These calculated values have been blurred a little, so none is exact.

Method: approximate r2SCAN meta-GGA; property: E(-/2-) - E_VBM; structure: a substitutional Be impurity neighboring a substitutional Si impurity (Be_C–Si_C) in C (Fd-3m); value: about 3.68 eV.
Evaluating the E(-/2-) - E_VBM for a substitutional O impurity (O_C) in cubic diamond (C) with approximate HSE06 hybrid DFT gives 5.4 eV.
When a substitutional Mg impurity neighboring a substitutional Sn impurity (Mg_C–Sn_C) in diamond (C) is treated with approximate HSE06 hybrid DFT, the E(-/2-) - E_VBM is 5.32 eV.
Modelling As on Ge's site next to a vacancy of Ge in rutile GeO2 (P42/mnm) (remark: As_Ge–v_Ge can rearrange into a lower defect) with approximate HSE06 hybrid DFT, one finds that the E(2-/3-) - E_VBM is 1.77 eV.
